# Approximate values from a learned model for real and hypothetical materials

Ti3Ru3AsP2 in Pnma
functional: ML-r²SCAN+rVV10
predicted band gap: 0.00 eV

amorphous GeSbSe (atomic ratio Ge:Sb:Se = 21:45:34)
functional: ML-r²SCAN with HSE06's shift
remark: a learned potential made the glass; this method failed a lab check
predicted Tauc gap: 0.42 eV

FeSeO3(010) slab in C2/c, from the bulk band edges
functional: ML-r²SCAN+U
ionization energy: 5.70 eV

Ga2GeO5 in Cmcm
functional: ML-r²SCAN+U
remark: without LO-TO splitting
top optical phonon: 854 cm-1

CoCaSbO5 in C2/c
functional: ML-r²SCAN+U and HSE06
static permittivity: 16.5

Zn2Si2AsP3 in C2, point defect H_i, growth conditions giving the lowest defect formation energy
functional: ML-r²SCAN with HSE06 band edges
remark: further charges may be stable
formation energy with Fermi level in mid gap: 1.74 eV

rock salt-type ZrC(001) covered by Rh(111)
functional: ML-r²SCAN+rVV10
remark: this method failed a lab check
work of separation: 3.57 J/m²

TaSe2/ZrNCl monolayer contact
functional: ML-r²SCAN+rVV10
unrelaxed work of separation: 0.23 J/m²

rock salt-type ScN(001) covered by Pd(111)
functional: ML-r²SCAN+rVV10 with HSE06 band edges
electron barrier: 0.20 eV

Zr5Mn4Au in P-1
functional: ML-r²SCAN
predicted band gap: 0.00 eV

Cs3Ga7Si6Sb4 in F-43m
functional: ML-r²SCAN+rVV10
bulk modulus: 56 GPa

CaCdZn2Te4 in I-42m
functional: ML-r²SCAN+rVV10
bulk modulus: 41.3 GPa

zinc telluride (ZnTe), tellurium hopping between interstitial positions, path: the easiest
functional: ML-r²SCAN on a learned potential's paths
migration barrier: 0.08 eV

La2Al6Cu4Ge4Rh9 in R-3m
functional: ML-r²SCAN
plasma frequency: 3.45 eV

BeTe(001) with a Zr2Pd overlayer
functional: ML-r²SCAN
interface energy: 0.24 J/m²

cubic InP(110) contacted by orthorhombic NiGe(101)
functional: ML-r²SCAN+rVV10 with HSE06 band edges
remark: this method failed a lab check
electron barrier: 0.38 eV

CuSrF4 in C2/m
functional: ML-r²SCAN+U
predicted band gap: 3.28 eV

Bi2Sn2Cd in P4mm
functional: ML-r²SCAN+rVV10
bulk modulus: 41.0 GPa

orthorhombic Ba3P4(010)/cubic BeSe(110) heterojunction
functional: ML-r²SCAN+rVV10 with HSE06 band edges
valence offset (film less substrate): 1.96 eV

Al2FeTb(111) slab in P21/m
functional: ML-r²SCAN
work function: 3.86 eV

Ru7PdO16 in Immm
functional: ML-r²SCAN
predicted band gap: 0.00 eV

Al2GaP3O12(20-1) slab in C2
functional: ML-r²SCAN
surface energy: 1.08 J/m2

amorphous Si–Ca–Al–O (28.3 at.% Si, 4.9 at.% Ca, 2.1 at.% Al and 64.7 at.% O)
functional: ML-r²SCAN
remark: a learned potential made the glass
static dielectric constant: 5.19

PtSn4 on diamond(110)
functional: ML-r²SCAN with HSE06 band edges
remark: this method failed a lab check
electron barrier: 4.19 eV

MnZn2MgTe4 in I-42m, interchange of one Zn atom and one Mg atom, charge: 0
functional: ML-r²SCAN+rVV10
energy to exchange two nearby atoms: -0.02 eV

Mo2W6Er8SC8N7 in P-6m2
functional: ML-r²SCAN
remark: 4f levels left out
predicted band gap: 0.00 eV

Ba3Cs2Sb4As2 in P21/c
functional: ML-r²SCAN+rVV10
mean electron mass: 0.75 m_e

Zr in P63/mmc, dilute Ga solute
functional: ML-r²SCAN
heat of solution from its element: -0.88 eV

ordered CdS0.25Se0.75 in I-42m, carriers: holes
functional: ML-HSE06 with spin-orbit coupling where it matters, averaged at 300 K, over all directions
mean hole mass in HSE06: 0.78 mₑ

AlInFe(011) slab in Pmmm
functional: ML-r²SCAN
surface energy: 1.22 J/m2

Tl2TeI4 in I4/m
functional: ML-r²SCAN+rVV10
predicted band gap: 1.78 eV

Cd2BaK2O4 in C2/m
functional: ML-HSE06, on the structure from r²SCAN+U
electronic permittivity: 3.34